Estimates, from a fitted model

For each compound: ML-estimated high-frequency dielectric constant; ML-estimated shear modulus [GPa]; ML-estimated melting point [kelvins]
LaK3Br6 | 2.77, 6.7, 895
Cl5I | 4.07, 5.2, 323
potassium thiogallate (C2/c, #15) | 4.02, 13.8, 1171
Au3BiEu6O15 | 6.1, 49.8, 1710
Ti0.95Pb0.05O2 | 6.2, 91, 1913
BaS0.1O0.9 | 4.00, 31.2, 1981
Sc0.19P0.81N0.81O0.16 (Fm-3m) | 4.52, 49.1, 1382
MgGeP2 | 8.2, 32.9, 1318
Fe0.9Cu0.1Cr2S4 | 11.8, 38.5, 1597
Mg2PrCe2As3O6 | 6.8, 48.1, 1779
Te3Br2 | 10.7, 9.3, 571
Zn4Sc2CsP3N10 | 4.96, 86, 1746
In3Li3Sr2SiS10 | 4.89, 22.1, 1226
Rb4Cr6AgIO23 | 3.81, 12.7, 801
Na10CeP4 | 6.7, 16.8, 1158
SnCdB3P3O15 | 2.67, 43.3, 1272
GeSe0.25S0.75 | 11.8, 21.9, 870
AgFeW2O8 (P-3m1, #164) | 5.1, 43.1, 1293
SrGe7O15 | 3.10, 41.3, 1449
AlCu0.97Ag0.03Se2 | 6.0, 27.9, 1392
Hf0.05Sn0.95O2 | 3.99, 101, 2137
Sn0.27Pb0.73Se | 26.1, 26.1, 1254
CuCoF5 | 2.79, 29.0, 922
PbSnCu2S4 | 9.0, 22.4, 949
Fe2Sr3Na6O9 | 3.39, 35.7, 1393
Bi2Se1.2S1.8 | 17.2, 21.3, 997
ReEu3O8 | 5.2, 59, 1896
Al0.12Ga0.38In0.5P0.9As0.1 | 9.1, 40.2, 1310
As4MnS12 | 6.3, 10.0, 566
IrCoS3 | 15.2, 67, 1420
BZnO3 (Pnma) | 3.30, 65, 1253
copper(II) iodide | 6.9, 8.8, 649